ML estimates for materials that may not exist.

junction between MgTe and Cd0.875Mg0.125Se0.25Te0.75 (substrate: Hg0.25Mg0.75Te(001)); ML-HSE06 + SOC (remark: this method failed a lab check); E_c(second layer) - E_c(first layer): -1.2 eV
amorphous Y-La-Zr-O (cation ratio Y:La:Zr = 34:33:33); ML-r2SCAN (remark: a learned potential made the glass); zero-frequency dielectric constant: 23
GaScY (P-62m); ML-r2SCAN; formation energy per atom: -0.6 eV/atom
amorphous Zr3Si4Sb3; ML-r2SCAN with HSE06's shift (remark: a learned potential made the glass; this method failed a lab check); predicted optical band gap E_g from the Tauc plot: 1.7 eV
InTl3Sb2Te2S4 (P2/m); ML-r2SCAN; low-frequency dielectric constant: 106
CsSiTe2 (C2/m), carriers: holes; ML-HSE06 with spin-orbit coupling where it matters, averaged at 300 K, over all directions; average hole effective mass (HSE06): 0.9 m_0
Al3OsSr (I4mm); ML-PBEsol + SOC; bulk resistivity at room temperature: 33 μΩ-cm
monoclinic Nb2O5(100)/tetragonal ZrH2(101) interface; ML-r2SCAN+rVV10 (remark: this method failed a lab check); work of interfacial separation: 2.0 J m-2
Ag3K3P2 (R-3m), (11-26) face; ML-RPBE; RPBE adsorption energy of OH: -0.4 eV
junction between β-AlGa0.75In0.25O3 and β-AlGaO3 (substrate: β-Al1.25Ga0.75O3(001)); an ML model of a dielectric-dependent hybrid + SOC (remark: this method failed a lab check); E_v(first layer) - E_v(second layer): 0.0 eV
AlRe2Ti2C3 (P63/mmc); ML-r2SCAN; shear modulus μ: 159 GPa
Ti7AlLa4Sr4O21N3 (P1), (102) face; ML-r2SCAN; E_surf: 1.3 J m-2
Co2Tl2Ba3Sb5 (P4mm); ML-HSE06; predicted VBM–CBM gap: 0.0 eV
Li3Sc2PuS6 (C2/m); ML-r2SCAN; r2SCAN-calculated ε_inf: 6.3
In2Ca3P4 (C2/c); ML-r2SCAN and r2SCAN+rVV10; low-frequency dielectric constant: 20
Sn3Pt11Rh14 (C2/m); ML-r2SCAN; formation energy per atom: -0.1 eV/atom